Rough figures, taken from calculations and perturbed at random

| Formula | Space group | Case | Functional | Remark | Result |
|---|---|---|---|---|---|
| h-BN | P6_3/mmc | Mg_B–Mg_B pair | approximate HSE06 | Mg_B–Mg_B(+2) can rearrange into a lower defect; the host may rearrange around Mg_B–Mg_B(+2); the host may rearrange around Mg_B–Mg_B(+1); Mg_B–Mg_B can rearrange into a lower defect | (2+/+) level's depth below the conduction band minimum 5.6 eV |
| Hf1 O4 Si1 | I4_1/amd | v_O–P_Si pair | approximate HSE06 | - | (+/−) level relative to the valence band maximum 5.67 eV |
| monoclinic HfO2 | P21/c | C on O's site next to Zr on Hf's site | approximate HSE06 | - | (4+/3+) level relative to the valence band maximum 2.87 eV |
| low quartz (SiO2) | - | C_O | approximate HSE06 | - | (0/−) level relative to the valence band maximum 5.3 eV |
| 4H-SiC | - | v_C–v_C pair | approximate HSE06 | - | E_b ((v_C-v_C)[−] formed from v_C[−] + v_C[0], positive = bound) 2.42 eV |
| 2H-MoS2 | P6_3/mmc | v_S–F_S pair | approximate HSE06 | - | (0/−) level relative to the valence band maximum 0.95 eV |
| ordered crystalline InGaZnO4 | - | Be diffusing interstitially, q=+2 | approximate HSE06 | - | migration energy along [0 1 0] 0.7 eV |
| ZrSiO4 | I41/amd | F on O's site next to N on O's site | approximate HSE06 | - | E_b (neutral defects, positive = bound) 3.72 eV |
| cubic GaAs | - | v_As–Si_As pair | approximate HSE06 | v_As can rearrange into a lower defect | E_b (neutral defects, positive = bound) 1.53 eV |
| tetragonal SnO | - | N diffusing interstitially, q=-1 | approximate HSE06 | In r2SCAN a form with the displaced host atom further from the guest, or the host further rearranged, lies up to 0.5 eV below the lowest compact form | energy barrier for migration within the (0 0 1) plane 1.9 eV |
| rhombohedral LaAlO3 | R-3c | v_Al–Si_Al pair | approximate HSE06 | the host may rearrange around Si_Al–v_Al(+1) | (+/2−) level's depth below the conduction band minimum 4.14 eV |
| wurtzite GaN | - | Be_Ga–As_N pair | approximate HSE06 | As_N–Be_Ga can rearrange into a lower defect | (2+/+) level's depth below the conduction band minimum 2.96 eV |
| Al | Fm-3m | Sn migration by the vacancy mechanism, fcc, on Al's site, paired with a vacancy of Al | approximate r²SCAN | - | migration barrier for 3D diffusion 0.95 eV |
| Hf1 O4 Zr1 | Pc | Si_Hf–Al_Zr pair, ordered alloy | approximate HSE06 | the host may rearrange around Al_Zr–Si_Hf(+1); the host may rearrange around Al_Zr–Si_Hf(+2) | (2+/+) level relative to the valence band maximum 0.8 eV |
| alpha-Al2O3 | R-3c | Ca on Al's site next to Ca on Al's site | approximate HSE06 | - | (−/2−) level's depth below the conduction band minimum 6.6 eV |
| β-Si3N4 | - | Sn diffusing interstitially, q=+2 | approximate r²SCAN | - | migration energy along [0 0 1] 0.07 eV |
| cubic BAs | - | v_B–Be_B pair | approximate HSE06 | - | E_b ((Be_B-v_B)[3−] formed from Be_B[−] + v_B[2−], positive = bound) -0.36 eV |
| beta-Ga2O3 | - | N_O–In_Ga pair | approximate HSE06 | - | E_b ((In_Ga-N_O)[+] formed from In_Ga[0] + N_O[+], positive = bound) -0.14 eV |
| Mg1 O1 | Fm-3m | Ti_Mg–N_O pair | approximate HSE06 | - | (2+/+) level's depth below the conduction band minimum 6.45 eV |
| monoclinic ZrO2 | P2_1/c | Ca_Zr | approximate HSE06 | the host may rearrange around Ca_Zr(0) | (0/2−) level relative to the valence band maximum 1.53 eV |
| zincblende CdTe | - | B diffusing interstitially, q=+1 | approximate r²SCAN | - | migration barrier for 3D diffusion 0.46 eV |
| 2H-AlN | - | v_Al–Zr_Al pair | approximate HSE06 | - | (−/2−) level relative to the valence band maximum 1.95 eV |
| zincblende ZnTe | - | Se–vacancy pair moving on the Te sublattice, q=+2 | approximate r²SCAN | - | migration barrier for 3D diffusion 1.57 eV |
| fluorite-type CaF2 | - | Be diffusing interstitially, q=+2 | approximate HSE06 | - | migration barrier for 3D diffusion 1.04 eV |